Estimates, from a fitted model

ML-estimated melting temperature [K]:
Sc6Se5, 1912
TaReS4, 1447
As2O15PdS3Sr, 860
Rb3CeBr6, 942
Pt3Bi, 1381
Tc2Al2Te7, 1090
Al3TaF14, 899
Tl4BiRh3, 1030